Estimates, from a fitted model

For each compound: ML-estimated bandgap [electron-volts]; ML-estimated static dielectric constant; ML-estimated Debye characteristic temperature [kelvin]; ML-estimated highest zone-centre phonon frequency [THz]; ML-estimated tensile modulus [GPa]
KCu0.5Zn1.5Cl3 (Cmcm, #63): 3.56, 6.6, 191, 9.91, 24.3
Si0.2Ge0.8O2: 5.52, 6.7, 422, 31.4, 86
Cs2HfFe3S6 (Fmmm): 0.83, 13.5, 215, 12.3, 43.1
BaZrS0.69Se2.31: 1.38, 57, 232, 10.0, 72
KInTi2S6 (R-3m): 1.28, 24.7, 243, 12.5, 43.4
ZnTl4Br6: 3.39, 16.8, 111, 4.90, 19.4
K2B2S5: 3.24, 6.5, 224, 30.7, 20.5
Tl0.96Cu0.04Se: 0.83, 31.4, 128, 5.97, 29.0
As0.1P1.9O5 (P212121, #19): 6.11, 5.5, 521, 41.3, 91
I6In2Sc: 2.18, 13.0, 114, 6.45, 18.3
Cs0.4Rb0.6SbTe2: 0.57, 24.8, 132, 5.21, 25.8
BiBaBrO2: 3.48, 14.1, 187, 15.9, 49.5
In0.05Pb2.95P2S8: 2.32, 27.7, 187, 18.7, 35.0
LiClO3: 8.09, 5.7, 352, 29.9, 38.6
Ca0.41Sr0.59O: 6.06, 13.9, 490, 11.8, 162
LiGeAsS5: 2.52, 9.5, 257, 14.2, 34.3